Surrogate-model predictions

Ru5Si3(110) (Pbam)/BaMgF4(010) (Cmc21) junction by estimated r2SCAN+rVV10 (remark: this method failed a lab check: work of separation) -> work of separation 0.78 J/m^2
TaAs(103) (I41md)/LaMg(110) (Pm-3m) junction by estimated r2SCAN+rVV10 -> work of separation 2.26 J/m^2
film of Tl(0001) on B-terminated MoB2(0001) by estimated r2SCAN+rVV10 (remark: this method has passed no lab check, and failed one on pairs that react) -> work of separation 1.53 J/m^2
Rh(111) (Fm-3m)/NiAl(110) (Pm-3m) junction by estimated r2SCAN+rVV10 -> work of separation 4.76 J/m^2
Nb21S8(110) (I4/m)/TaN(11-20) (P-6m2) junction by estimated r2SCAN+rVV10 -> work of separation 4.35 J/m^2
Ta2C(0001) (P-3m1)/TaMoN(001) (P4/nmm) junction by estimated r2SCAN+rVV10 -> work of separation 3.07 J/m^2
Ti5Se4(100) (I4/m)/Pr2O2Se(0001) (P-3m1) junction by estimated r2SCAN+rVV10 (remark: this method failed a lab check: work of separation) -> work of separation 0.69 J/m^2
R-3m Bi(0001) on Cmcm Hf3AlN(001) by estimated r2SCAN+rVV10 -> work of separation 1.4 J/m^2
film of Al3Sc(111) on CaMoO4(001) by estimated r2SCAN+rVV10 (remark: this method failed a lab check: a work of adhesion's change between two substrates) -> work of separation 0.95 J/m^2
Ca(110) (Fm-3m)/RbLaSe2(10-14) (R-3m) junction by estimated r2SCAN+rVV10 (remark: this method failed a lab check: work of separation) -> work of separation 0.55 J/m^2
GaN(10-10) (P63mc)/Zn2SnO4(101) (Imma) [spinel (111)] junction by estimated r2SCAN+rVV10 -> work of separation 2.17 J/m^2
YGe3(001) (Cmcm)/In(101) (I4/mmm) junction by estimated r2SCAN+rVV10 -> work of separation 1.22 J/m^2
Ce(111) on WSi2(101) (molybdenum disilicide structure) by estimated r2SCAN+rVV10 (remark: this method has passed no lab check, and failed one on pairs that react) -> work of separation 3.25 J/m^2
Fm-3m Rb2PtCl6(111) on R-3m TlErS2(0001) by estimated r2SCAN+rVV10 -> work of separation 0.2 J/m^2
RuO2(101) (P42/mnm)/SmSI(0001) (R-3m) junction by estimated r2SCAN+rVV10 (remark: this method failed a lab check: work of separation) -> work of separation 0.3 J/m^2
Ti(10-11) (P63/mmc)/La2O2Te(101) (I4/mmm) junction by estimated r2SCAN+rVV10 (remark: this method failed a lab check: work of separation) -> work of separation 1.42 J/m^2